At the ML-r2SCAN meta-GGA level, the interchange of one B atom and one Ti atom in Ti₃BPd in Pm3̄m, no. 221 (charge: 0) shows an energy to exchange two nearby atoms of 4.84 eV.
According to ML-HSE06 hybrid DFT, C₁₀H₁₄Cl₂CoN₂O₂ in P1̄, no. 2 has an estimated band gap of 3.95 eV.
At the ML model of a learned potential level, amorphous Ge28Sb12Te60 shows a density of 5.66 g/cm³.
According to ML-r2SCAN meta-GGA, HfSiO₄ covered by CoTa (remark: a learned potential made the glass; this method failed a lab check) has an effective work function of 4.19 eV.
At the ML-r2SCAN+rVV10 level, amorphous Hf69Al18La7Co6 oxide (remark: a learned potential made the glass) shows a density of 8.20 g/cm³.
According to ML-r2SCAN+rVV10 with HSE06 band edges, Pnma ScAlO₃(001)/Pcca BiGaO₃(010), coincidence cell 4 has a valence offset (film less substrate) of -1.30 eV.
At the ML-DFT (PBEsol) level, Rh₃In₂P in P4₁32, no. 213 shows a bulk modulus of 172 GPa.
At the ML-HSE06 + spin-orbit coupling level, an InₓAl₁₋ₓAs (x = 0.4375)/In₀.₁₂₅Al₀.₃₇₅Ga₀.₅As heterostructure (substrate: InP(001)) (remark: this method failed a lab check) shows a hole barrier from the first layer into the second of -0.24 eV.
At the ML-HSE06 on a learned potential's paths level, Mg migration by the vacancy mechanism in MgSiAs2 in I-42d (charge: 2, path: the easiest) shows a migration barrier of 0.53 eV.
According to ML-r2SCAN meta-GGA, the Mg₅Ni₆Ge (0 0 1) surface in Immm, no. 71 has a work function of 4.06 eV.
At the ML-r2SCAN+rVV10 level, amorphous La-In-W-Sn-O (cation ratio La:In:W:Sn = 38:34:18:10) (remark: a learned potential made the glass) shows a formation energy of -2.63 eV/atom.
According to ML-r2SCAN with hybrid band edges, amorphous B0.6Hf0.4O1.24N0.31 on SiGe3 (remark: a learned potential made the glass; this method failed a lab check) has an electron barrier of 2.67 eV.